Q: What does ML-r²SCAN give for GaNiCa$_2$ (space group P4/mmm, tetragonal)?
A: The formation energy from the elements is -0.22 eV atom⁻¹.

Q: What does ML-r2SCAN+rVV10 give for the (22-1) surface of Tl6Mn2Br3Cl7 (space group Cm)?
A: The surface energy σ is 0.26 J/m2.

Q: What does ML-r²SCAN give for the (0 1 0) facet of Au$_3$Pt$_3$RuZn$_7$Mg$_6$ (space group Cm, monoclinic)?
A: The work function Φ is 4.20 eV.

Task: estimate the ML-r2SCAN+rVV10 result for Sn$_4$InHf$_3$Cs (space group P6/mmm, hexagonal).
Answer: modulus of rigidity (G) 19.0 GPa